Estimates for ideal, clean interfaces

Pnma PtSi(100) on F-43m AlP(110); estimated r2SCAN+rVV10 (remark: this method failed a lab check: work of separation); work of interfacial separation: 1.67 J m⁻²
P4/mmm TiAl(001) on R-3 NaBiO3(0001); estimated r2SCAN+rVV10 (remark: this method failed a lab check: work of separation); work of interfacial separation: 7.97 J m⁻²
trigonal Ge2Sb2Te5(0001) with a cubic C(111) overlayer; estimated r2SCAN+rVV10; work of interfacial separation: 1.16 J m⁻²
orthorhombic LaYO3(001) with a hexagonal WC(10-10) overlayer; estimated r2SCAN+rVV10 (remark: this method failed a lab check: work of separation); work of interfacial separation: 1.82 J m⁻²
hexagonal Ti3AlC2(0001) with a rhombohedral MoB2(10-14) overlayer; estimated r2SCAN+rVV10; work of interfacial separation: 4.77 J m⁻²
P63mc GaN(11-20) on I4/mmm BaO2(001); estimated r2SCAN+rVV10; work of interfacial separation: 1.37 J m⁻²
orthorhombic ZnGeN2(100) with a cubic CdF2(110) overlayer; estimated r2SCAN+rVV10; work of interfacial separation: 1.77 J m⁻²
cubic AuZn(100) with a cubic Bi2Ir2O7(100) overlayer; estimated r2SCAN+rVV10; work of interfacial separation: 2.7 J m⁻²
cubic ScF3(110) with a cubic YPd3(111) overlayer; estimated r2SCAN+rVV10 (remark: this method failed a lab check: work of separation); work of interfacial separation: 0.87 J m⁻²
hexagonal CdSe(10-10) with an orthorhombic Rb2PtS2(011) overlayer; estimated r2SCAN+rVV10; work of interfacial separation: 0.39 J m⁻²
hexagonal Nd(0001) with a hexagonal AuSn(10-10) overlayer; estimated r2SCAN+rVV10; work of interfacial separation: 2.41 J m⁻²
hexagonal Na3P(10-10) with a rhombohedral RbNdSe2(10-14) overlayer; estimated r2SCAN+rVV10; work of interfacial separation: 0.46 J m⁻²
cubic ScAs(100) with a hexagonal NbN(10-12) overlayer; estimated r2SCAN+rVV10; work of interfacial separation: 2.44 J m⁻²
cubic BaNbO3(110) with a tetragonal Pt2Si(100) overlayer; estimated r2SCAN+rVV10; work of interfacial separation: 1.65 J m⁻²
Rh(111) on top of Mo2N(101) (anti-anatase structure); estimated r2SCAN+rVV10 (remark: this method has passed no lab check, and failed one on pairs that react); work of separation (WoS): 4.11 J m⁻²
cubic CrN(100) with a hexagonal TaB2(10-11) overlayer; estimated r2SCAN+rVV10 (remark: this method failed a lab check: work of separation); work of interfacial separation: 1.74 J m⁻²
cubic NiSi2(110) with a cubic Co2FeAl(110) overlayer; estimated r2SCAN+rVV10; work of interfacial separation: 4.15 J m⁻²
I4/mmm NbGa3(101) on R-3c Ga2O3(01-12); estimated r2SCAN+rVV10 (remark: this method failed a lab check: work of separation); work of interfacial separation: 1.47 J m⁻²
orthorhombic BaZnF4(110) with a hexagonal YGa2(10-11) overlayer; estimated r2SCAN+rVV10 (remark: this method failed a lab check: work of separation); work of interfacial separation: 1.14 J m⁻²
orthorhombic NiGe(001) with an orthorhombic CuTe(001) overlayer; estimated r2SCAN+rVV10; work of interfacial separation: 0.66 J m⁻²
hexagonal ZnO(11-20) with a tetragonal Cu2ZnSnS4(001) overlayer; estimated r2SCAN+rVV10; work of interfacial separation: 1.28 J m⁻²
tetragonal Ta4N5(100) with a tetragonal InBi(001) overlayer; estimated r2SCAN+rVV10; work of interfacial separation: 1.31 J m⁻²
GaSe(0001) (P-6m2) with an orthorhombic YSi(010) overlayer; estimated r2SCAN+rVV10 (remark: this method failed a lab check: work of separation); work of interfacial separation: 0.84 J m⁻²
tetragonal TaO2(110) with a hexagonal FeSn(10-10) overlayer; estimated r2SCAN+rVV10; work of interfacial separation: 1.21 J m⁻²